These calculated values have been blurred a little, so none is exact

| Formula | Symmetry | System | Method | Pairing energy (positive if bound) for neutral pair from neutral constituents [eV] |
|---|---|---|---|---|
| 4H-silicon carbide | P6_3mc, #186 | substitutional O impurity at the C site paired with a substitutional As impurity at the Si site | approximate hybrid DFT (HSE06) | 2.48 |